These calculated values have been blurred a little, so none is exact.

The approximate DFT-HSE06 number for the binding energy E_b (neutral pair from neutral constituents, positive if bound) of the Sn_Hf-Zr_Hf associate in monoclinic hafnium dioxide is -0.1 eV.
For WIr on AlGaN2(000-1) (remark: this method failed its lab check), approximate r2SCAN with HSE06 band edges gives the n-type Schottky barrier as about 2.1 eV.
At the approximate DFT-r2SCAN level, the segregation energy from bulk Ge for C in place of Ge or Si at the interface of Ge on Si0.25Ge0.75(001) (1.59×10¹⁴ per cm²) (remark: the alloy is an ordered stand-in) is -0.1 eV.
The approximate DFT-HSE06 prediction for the energy barrier for migration within the (1 1 1) plane of Brᵢ migration in fluorite-type calcium difluoride (charge state -1) is about 0.0 eV.
For the conduction band step from In₀.₆₈₇₅Al₀.₃₁₂₅P to InAs₀.₆₂₅P₀.₃₇₅ of the interface of InAlP (In content 68.75%) with InAsP (P content 37.5%), strained to InP (001), approximate HSE06+SOC yields -0.65 eV.
Entry for In0.375Al0.125Ga0.5P/Al0.6875Ga0.3125As on GaAs(001): approximate HSE06+SOC valence band step from Al₀.₆₈₇₅Ga₀.₃₁₂₅As to In₀.₃₇₅Al₀.₁₂₅Ga₀.₅P = -0.14 eV.
The short answer is that the approximate DFT-HSE06 interface segregation energy with respect to a bulk-like site in Si₀.₅Ge₀.₅ for the Li interstitial at the interface between Si₀.₅Ge₀.₅ and the Si(110) substrate (sheet concentration of 1.19×10¹⁴ atoms/cm²) (remark: the alloy is an ordered stand-in) is -0.02 eV.
For reference, the approximate DFT-HSE06 metastable trap depth E_c − E_t (1+/2+) for Si on B's site next to interstitial H in h-BN (P63/mmc) is 3.42 eV.
According to approximate r2SCAN with HSE06 band edges, the n-type Schottky barrier for YZn in contact with GaN(0001̄) (remark: this method failed its lab check) equals 0.95 eV.
For a system consisting of the C-doped Mo Σ3(111) grain boundary (interstitial site 2, 2-fold supercell), the approximate DFT-r2SCAN per-defect segregation energy is -2.4 eV.
Based on approximate DFT-r2SCAN, the unrelaxed work of adhesion for the a-ZrO₂/crystalline AuMo interface, interfacial oxygen 4.5 nm⁻² (remark: a learned potential made the glass) is estimated at about 2.7 J m-2.
The predicted ΔG_seg (bulk → GB) for Nb in Mo at 500 K, using approximate DFT-r2SCAN, is about 0.0 eV.
With the approximate r2SCAN (VASP, relaxed) functional, the segregation energy ΔE_seg vs. bulk for substitutional Ga on Si site 4 (2 Co and 3 Si neighbors) in layer 2 of the a-Co₀.₅₀Si₀.₅₀/Si interface (sample 1) works out to about -0.99 eV.
For migration of the Ga_Mo–V_Mo pair in bcc molybdenum, approximate DFT-r2SCAN gives the vacancy–solute binding energy (positive values indicate attraction) as 0.3 eV.
In this work, the valence band step from In₀.₅Ga₀.₅As₀.₄₃₇₅Sb₀.₅₆₂₅ to In₀.₀₆₂₅Al₀.₉₃₇₅Sb for In0.0625Al0.9375Sb/In0.5Ga0.5As0.4375Sb0.5625 on GaSb(001) at the approximate HSE06+SOC level is -0.15 eV.
In this work, the binding energy E_b (neutral pair from neutral constituents, positive if bound) for the Al_Ga-Al_Ga associate in indium gallium zinc oxide (InGaZnO₄) (#10, compositionally ordered alloy) at the approximate DFT-HSE06 level is -0.2 eV.
